Machine-learning estimates for real and hypothetical materials (not calculations):

Task: estimate the ML-r²SCAN result for a neutral missing O atom (v_O) in Ca2ZnOsO6 (Fm-3m).
Answer: change of the net moment by a vacancy 1.917 μB

Q: What does ML-r²SCAN+rVV10 and r²SCAN give for Na3TaO4 (Pnma)?
A: The mean longitudinal polar phonon is 53.4 meV.